ML-HSE gives hexagonal Na₃As (10-10) [P6₃cm] (from the bulk band edges) an ionisation energy of 2.85 eV. ML-r²SCAN predicts that triclinic Rb₅Sb₂AsOF₁₄ [P-1] has an effective mass of electrons of 4.3 m_e. ML-r2SCAN+U predicts that monoclinic Bi₃ZnO₇ [Pm] (remark: without LO-TO splitting) has a highest phonon wavenumber at q = 0 (without LO–TO splitting) of 611 cm-1. ML-r²SCAN gives monoclinic Ni₃CuSi₂O₈ [C2/m] a hole effective mass of 4.8 m_e. ML-r²SCAN predicts that a neutral Ir-site vacancy (V_Ir) in orthorhombic Rh₇Ir₅ [Cmmm] (Ir-rich limit) has a defect formation enthalpy ΔH_f of 1.67 eV. ML-r²SCAN predicts that Hf5Sn3 on SiGe(001) has an energy per unit interface area of 0.29 J/m². ML-r²SCAN predicts that orthorhombic Y₃Al₂RhIr₂Sn [Amm2] has a bulk modulus K of 122 GPa. ML-r²SCAN gives the (0001) surface of Au4CuB2 [P-3m1] a work function φ of 4.90 eV. ML-r2SCAN+rVV10 with HSE06 band edges predicts that Cd(0001)/YOF(0001) (rhombohedral oxyfluoride type) has an n-type Schottky barrier of 2.70 eV. ML-r2SCAN+rVV10 predicts that a film of PtSe₂(0001) (P-3m1) on ThO₂(110) (Fm-3m), lattice match 2 (remark: this method failed a lab check) has a work of separation W_sep of 0.44 J/m². ML-r2SCAN+rVV10 gives orthorhombic NaVO₂Cl₂ [Pnma] an E_f of -2.13 eV atom⁻¹. ML-r2SCAN+rVV10 gives rhombohedral YH₂Cl [R-3m] an effective mass of electrons of 0.94 m_e. ML-r2SCAN with HSE06 band edges predicts that a C substitutional on P (C_P) in monoclinic BaCuSi₂P₃ [P2₁/m] (remark: further charges may be stable) has a (0/−1) CTL above the VBM of 0.08 eV. ML-HSE06+SOC predicts that GaAs0.25P0.75/InP on In0.5Ga0.5As(001) (remark: this method failed a lab check) has a valence-band offset (first layer minus the second layer) of 0.44 eV. ML-r²SCAN gives cubic LiCu₂ (211) [Fd-3m] a work function φ of 3.87 eV. an ML model of a learned potential predicts that amorphous Pa38Si33Ti19Al10 oxide has a density of 3.91 g/cm3. ML-r²SCAN predicts that LaCu2Si2 [Immm] has a shear modulus μ of 68 GPa. ML-r2SCAN+rVV10 predicts that rhombohedral TaHTeSe [R3m] has an effective mass of electrons of 0.53 m_e. ML-r2SCAN+U gives monoclinic MgZn₄O₈ [Pc] a hole effective mass of 3.4 m_e. ML-HSE gives orthorhombic MgMn₂Se₃ [Immm] an estimated electronic band gap of 2.36 eV. ML-r2SCAN, over all directions predicts that Ga2Se5 [C2/c] has an effective mass of electrons of 0.48 m_e. ML-r2SCAN+U, with HSE06's ε∞ gives CaYCrO4 [Cmc21] a static k value of 17.1. ML-r²SCAN predicts that monoclinic Mg₂Sc₃ZrON₅ (11-2) [Pm] has an ionisation energy of 3.97 eV. ML-r2SCAN with HSE06 band edges gives an Y₅Si₃ contact to Ge(110) (remark: this method failed a lab check) an n-type Schottky barrier of 0.52 eV.